Estimates from a network trained on simulations for real and hypothetical materials (not first-principles results):

Calculations on Sr2Ag4CaGa3 (space group P-3m1) with ML-DFT (r2SCAN) yield a reflectance (633 nm) of 69.0 %.

Calculations on the neutral point defect Vac<sub>Ag</sub> in RbAgPt<sub>3</sub>Se<sub>4</sub> (space group P6/mmm) with ML-r2SCAN+rVV10 yield a change of the net moment by a vacancy of 0.000 μB.